Estimated by a model fitted to DFT

[surrogate hybrid DFT (HSE06)] Ge, Al(Ge)–Cl(Ge) center: complex binding energy (Al(Ge) (q = -1) + Cl(Ge) (q = +2) -> (Al(Ge)–Cl(Ge)) (q = +1), isolated defects minus complex) = 1.35 eV
[estimated hybrid DFT (HSE06)] ordered Hf₀.₅Zr₀.₅O₂ (Pc), P(Zr)–Feᵢ center, long-range-ordered alloy: complex binding energy (P(Zr) (q = +1) + Feᵢ (q = 0) -> (P(Zr)–Feᵢ) (q = +1), isolated defects minus complex) = 1.09 eV
[ML-estimated hybrid DFT (HSE06)] α-Al₂O₃ (R3̄c), C(Al)–W(Al) center: complex binding energy (neutral pair from neutral constituents, isolated defects minus complex) = 2.49 eV
[estimated hybrid DFT (HSE06)] ferroelectric orthorhombic HfO₂, Cd(Hf)–v(O) center: complex binding energy (Fermi level at the host's own trapped hole's level, isolated defects minus complex) = 0.86 eV
[ML-estimated hybrid DFT (HSE06)] wurtzite GaN (P63mc), Re on Ga's site next to interstitial Li: complex binding energy (Re(Ga) (q = +3) + Liᵢ (q = +1) -> (Re(Ga)–Liᵢ) (q = +4), isolated defects minus complex) = -1.41 eV
[surrogate hybrid DFT (HSE06)] 2H-S₂W, Ni(W)–Ti(W) center: complex binding energy (Ni(W) (q = 0) + Ti(W) (q = -1) -> (Ni(W)–Ti(W)) (q = -1), isolated defects minus complex) = 0.21 eV
[ML-predicted hybrid DFT (HSE06)] AlN, O(N)–Naᵢ center: complex binding energy (p-type limit, EF = Ev, isolated defects minus complex) = -0.67 eV
[ML-predicted hybrid DFT (HSE06)] 4H-CSi, O(C)–Clᵢ center: complex binding energy (EF = Ev + Eg/2, isolated defects minus complex) = 1.69 eV
[ML-predicted hybrid DFT (HSE06)] bixbyite In₂O₃ (Ia3̄), Ca(In)–v(In) center: complex binding energy (EF = Ev + Eg/2, isolated defects minus complex) = 0.73 eV
[ML-estimated hybrid DFT (HSE06)] beta-Ga2O3 (C2/m), N on O's site next to Sc on Ga's site: complex binding energy (N(O) (q = +1) + Sc(Ga) (q = 0) -> (N(O)–Sc(Ga)) (q = +1), isolated defects minus complex) = -0.24 eV
[ML-hybrid DFT (HSE06)] 2H-MoS₂, O(S)–Crᵢ center: complex binding energy (O(S) (q = 0) + Crᵢ (q = 0) -> (O(S)–Crᵢ) (q = 0), isolated defects minus complex) = 0.2 eV
[ML-predicted hybrid DFT (HSE06)] zinc-blende AlAs (#216), substitutional Br impurity at the As site paired with a substitutional Sb impurity at the Al site: complex binding energy (neutral pair from neutral constituents, isolated defects minus complex) = 1 eV
[ML-hybrid DFT (HSE06)] quartz (O₂Si) (P3₂21), As(Si)–Naᵢ center: complex binding energy (As(Si) (q = -1) + Naᵢ (q = -1) -> (As(Si)–Naᵢ) (q = -2), isolated defects minus complex) = 0.82 eV
[ML-hybrid DFT (HSE06)] β-N₄Si₃ (P6₃/m), Al(Si)–O(N) center: complex binding energy (Al(Si) (q = -1) + O(N) (q = +1) -> (Al(Si)–O(N)) (q = 0), isolated defects minus complex) = 1.3 eV
[surrogate hybrid DFT (HSE06)] Si, Pt(Si)–Feᵢ center: complex binding energy (Pt(Si) (q = 0) + Feᵢ (q = 0) -> (Pt(Si)–Feᵢ) (q = 0), isolated defects minus complex) = 0.99 eV
[ML-predicted hybrid DFT (HSE06)] AsGa, Mg(Ga)–Mg(Ga) center: complex binding energy (EF = Ev + Eg/2, isolated defects minus complex) = -0.32 eV